# A fitted model's guesses for materials that may not exist (not first-principles results)

| compound | symmetry | theory | result |
|---|---|---|---|
| Cs5SnP3 | P21/c | ML-r2SCAN and r2SCAN+rVV10 | birefringence 0.201 |
| Sr8IrPt2 | I4/mmm | ML-r²SCAN | colour CIELAB (L*) 77.6 |
| Ca4SnI4 | C2/m | ML-r2SCAN + SOC | conduction spin splitting coefficient α 0.0000 eV Å |
| Fm-3m RbCl(110) on I-42d ZnGeP2(110) | - | ML-r2SCAN+rVV10 with HSE06 band edges | conduction offset (film less substrate) 1.15 eV |